# A fitted model's guesses for known or invented materials

| Formula | Symmetry | Case | Theory | Result |
|---|---|---|---|---|
| Au7Zn | Fm-3m | (110) surface | ML-r²SCAN | vacuum work function 4.92 eV |
| BaLaZrN3 | P21/m | - | ML-r²SCAN | formation energy per atom -1.46 eV per atom |